# Estimates from a network trained on simulations for possibly hypothetical materials (not first-principles results)

At the ML-r²SCAN level, the (101) surface of La2WO6 (I41/acd) shows a mean in-plane tensile surface stress of 0.74 N/m.

According to ML-r2SCAN+U, MnCrTiO4 (Imma) has a crystallographic density Dx of 4.63 g/cc.

At the ML-r2SCAN+rVV10 level, CsTlGa₂Br₈ (R3̄) shows a mh (∥ ab) of 3.9 m_e.

According to ML-r2SCAN with HSE06 band edges, a vanadium substitutional on Ag in AgInSi₂As₄ (I4̄) (remark: further charges may be stable) has a (0/-) acceptor level below the conduction band of 0.01 eV.

At the ML-r2SCAN+U level, ZnMn₂Sn₄O₁₂ (C2) shows an estimated slope of the minimum direct gap vs. ln(V/V0) of -0.72 eV.

At the ML-r²SCAN level, double perovskite calcium orthotellurate shows an estimated band gap with SOC of 4.48 eV.

According to ML-r2SCAN + SOC, K₃Rb₃V₄P₂O₁₈ (P4̄) has a conduction-band spin-splitting coefficient α of 0.0364 eV Å.

According to ML-r2SCAN+rVV10 shifted to the HSE06 gap, PaCl₄ (protactinium tetrachloride) (I4₁/amd) has a long-wavelength limit of the optical refractive index n∞ of 1.91.

According to ML-r²SCAN, La₁₄Zn₈Co₄Rh (I4̄m2) has an imaginary part of the dielectric constant due to interband transitions at 1 eV of 42.4.

According to ML-r²SCAN, Al₅V₂Ga₅Fe₈ (P4mm) has a visible light transmittance of a 10 nm film of 20.1 %.

According to ML-HSE06 + SOC, GaAs0.3125P0.6875/Al0.5Ga0.5As on GaAs(001) has an estimated band gap Eg of GaAs₀.₃₁₂₅P₀.₆₈₇₅ of 1.66 eV.

At the ML-r²SCAN level, Ag4SbS5 (I4/m) shows an atomisation energy per atom including spin-orbit effects of 2.96 eV atom⁻¹.

According to ML-r²SCAN, MnSc2HfS6 (R3) has a 11 component of the elastic stiffness tensor in Voigt notation of 136 GPa.

At the ML-r²SCAN level, MgAg₄Ga₈ (Pmm2) shows a ρλ along the most favorable axis of 10.6 ×10⁻¹⁶ Ω m².

At the ML-r2SCAN+U level, MnSnMoO₆ (P3̄1c) shows an estimated band gap with SOC of 1.07 eV.

At the ML-r2SCAN+rVV10 shifted to the HSE06 gap level, Nb2O2ICl (Imm2) shows a limiting efficiency of a 0.5-micrometre-thick solar cell based on the direct absorption spectrum of 25.7 %.

According to ML-r²SCAN, Y₂Hf₂Al₈NiIr₃ (Pmm2) has a visible light transmittance of a 10 nm film of 25.5 %.

At the ML-r²SCAN level, Y₆SiBi₂ (P6̄2m) shows an imaginary part of the relative permittivity at 633 nm of 14.3.

According to ML-r2SCAN shifted to the HSE06 gap, Ba₄TiSnRu₂O₁₂ (C2/m) has a limiting efficiency of a 0.5-micrometre-thick solar cell based on the direct absorption spectrum of 22.5 %.

At the ML-PBEsol+U level, CsBa₂UO₅ (Immm) shows a R (below Eg) of 0.115.

According to ML-r2SCAN + SOC, InAsS3 (Cmc21) has a hole-band spin splitting of 12.29 meV.

According to ML-r2SCAN+rVV10, GaSiSe (R3̄m) (T = 300 K) has a phonon thermal conductivity parallel to c of 2.43 W/m·K.

According to ML-r2SCAN+rVV10 with HSE06 band edges, In_{Mg} in MgHgTe₂ (I4̄2d) (remark: further charges may be stable) has a (+/0) donor level below the conduction band of 0.01 eV.

At the ML-r²SCAN level, AgBi₂IrO₈ (Cmmm) shows a d ln M/d ln V of 1.31.